Machine-learning estimates, not calculations

We ran surrogate HSE06 on Be on Si's site next to interstitial K in diamond cubic Si (Fd-3m) and found that its complex binding energy (energy cost of separating the pair) for neutral pair from neutral constituents is 2.12 eV.

When Be on B's site next to interstitial N in cubic BAs (F-43m) is calculated with estimated HSE06, the complex binding energy (energy cost of separating the pair) for Be_B^- + N_i^0 ⇌ (Be_B-N_i)^- is 0.4 eV.

When F_i-P_Ti in anatase titania (I41/amd) is calculated with ML-HSE06, the complex binding energy (energy cost of separating the pair) for neutral pair from neutral constituents is 2.86 eV.

We ran ML-predicted HSE06 on Hf on Ge's site next to Mg on Ge's site in alpha-quartz GeO2 (P3121) (remark: shallow levels aren't counted) and found that its (0/-) defect level above the top of the valence band is 2.85 eV.

We ran estimated HSE06 on Hf on Zn's site next to N on O's site in wurtzite ZnO (P63mc) (remark: shallow levels aren't counted) and found that its (2+/+) defect level above the top of the valence band is 0.09 eV.

When Se on Ge's site next to interstitial Be in zinc-blende SiGe (F-43m) (an ordered alloy) is calculated with ML-estimated HSE06 (remark: shallow levels aren't counted), the (+/0) defect level above the top of the valence band is 0.69 eV.

When P_Ga-Hf_In in indium gallium zinc oxide (P2/m) (ordered alloy) is calculated with estimated HSE06, the complex binding energy (energy cost of separating the pair) for Hf_In^+ + P_Ga^2+ ⇌ (Hf_In-P_Ga)^3+ is -0.35 eV.

We ran ML-HSE06 on Fe_Zr-As_O in monoclinic zirconium oxide (remark: shallow levels aren't counted) and found that its (2+/+) defect level above the top of the valence band is 2.34 eV.

We ran estimated r²SCAN on interstitial Cl (Cl_i) diffusion in hexagonal lanthanum(III) oxide (q = +3) and found that its migration barrier is 1.64 eV.

When As migration by the vacancy mechanism in CaF2 (Fm-3m) (fluorite-type, on F's site, paired with a vacancy of F, charge +1) is calculated with ML-estimated r²SCAN, the migration barrier is 1.88 eV.

We ran ML-r²SCAN on interstitial Cr (Cr_i) diffusion in diamond-cubic germanium (q = +3) and found that its migration barrier is 1.01 eV.

We ran ML-HSE06 on Ta_Hf-Cu_Zr in hafnium zirconate (Pc) (ordered alloy) and found that its complex binding energy (energy cost of separating the pair) for Cu_Zr^3- + Ta_Hf^+ ⇌ (Cu_Zr-Ta_Hf)^2- is 0.79 eV.